Properties predicted by machine learning for known or invented materials:

a-Mg0.39Sr0.33Si0.28O1.28 / an ML model of a learned potential / density ρ: 3.47 g cm⁻³
amorphous Ge47Si11S29Te13 / an ML model of a learned potential / density ρ: 3.83 g cm⁻³
amorphous strontium gallium oxynitride (Ga/(Sr+Ga) = 0.46, N/(N+O) = 0.29) / an ML model of a learned potential / density ρ: 4.38 g cm⁻³
a-Al0.51Si0.25Sr0.24O1.505 / an ML model of a learned potential / density ρ: 3.13 g cm⁻³
amorphous S85Ti15 oxide / an ML model of a learned potential / density ρ: 3.05 g cm⁻³
a-Ge0.18As0.54Te0.13Se0.15 / an ML model of a learned potential / density ρ: 4.76 g cm⁻³
amorphous Sb32Ge17Se51 / an ML model of a learned potential / density ρ: 5.03 g cm⁻³
a-Mg0.52Si0.37Y0.06La0.05O1.425 / an ML model of a learned potential / density ρ: 3.19 g cm⁻³
a-Ge0.11As0.13S0.76 / an ML model of a learned potential / density ρ: 2.43 g cm⁻³
amorphous Ga14Se86 / an ML model of a learned potential / density ρ: 4.25 g cm⁻³
amorphous Mg50Ge30Ta20 oxide / an ML model of a learned potential / density ρ: 4.61 g cm⁻³
amorphous silicon titanium oxynitride (Ti/(Si+Ti) = 0.4, N/(N+O) = 0.18) / an ML model of a learned potential / density ρ: 2.98 g cm⁻³
amorphous As14Si20Te48Se18 / an ML model of a learned potential / density ρ: 4.38 g cm⁻³
amorphous Sb10As9S81 / an ML model of a learned potential / density ρ: 2.71 g cm⁻³
a-Si0.84Mg0.16O1.84 / an ML model of a learned potential / density ρ: 2.27 g cm⁻³
amorphous silicon magnesium tantalum oxynitride (Mg/(Si+Mg+Ta) = 0.32, Ta/(Si+Mg+Ta) = 0.17, N/(N+O) = 0.38) / an ML model of a learned potential / density ρ: 4.01 g cm⁻³
amorphous Si23Ge14S63 / an ML model of a learned potential / density ρ: 2.00 g cm⁻³
amorphous Ge24Ga20As56 / an ML model of a learned potential / density ρ: 4.79 g cm⁻³
a-Si0.42Al0.37Ti0.14La0.07O1.78 / an ML model of a learned potential / density ρ: 2.89 g cm⁻³
amorphous Si72Ti13La10Sc5 oxide / an ML model of a learned potential / density ρ: 2.77 g cm⁻³
a-Si0.65La0.35O1.825 / an ML model of a learned potential / density ρ: 3.79 g cm⁻³
a-As0.59Sb0.23Se0.18 / an ML model of a learned potential / density ρ: 5.10 g cm⁻³
amorphous S50Al50 oxynitride with 25% N / an ML model of a learned potential / density ρ: 3.04 g cm⁻³
amorphous As18Ge20Se6Si56 / an ML model of a learned potential / density ρ: 3.99 g cm⁻³
a-Si0.81Sc0.14Ti0.05O1.93 / an ML model of a learned potential / density ρ: 2.32 g cm⁻³
amorphous silicon lanthanum aluminum tantalum oxynitride (La/(Si+La+Al+Ta) = 0.35, Al/(Si+La+Al+Ta) = 0.23, Ta/(Si+La+Al+Ta) = 0.06, N/(N+O) = 0.06) / an ML model of a learned potential / density ρ: 4.47 g cm⁻³
a-Si0.59Ta0.36Sc0.05O2.155 / an ML model of a learned potential / density ρ: 3.99 g cm⁻³
a-Ge0.29Sb0.2S0.51 / an ML model of a learned potential / density ρ: 3.81 g cm⁻³
a-Si0.46Al0.31Y0.18Ti0.05O1.755 / an ML model of a learned potential / density ρ: 2.98 g cm⁻³
a-Si0.08Sb0.06Te0.86 / an ML model of a learned potential / density ρ: 5.54 g cm⁻³
a-Al0.2Sb0.07Te0.14Se0.59 / an ML model of a learned potential / density ρ: 4.47 g cm⁻³
amorphous silicon aluminum yttrium oxynitride (Al/(Si+Al+Y) = 0.25, Y/(Si+Al+Y) = 0.03, N/(N+O) = 0.35) / an ML model of a learned potential / density ρ: 2.77 g cm⁻³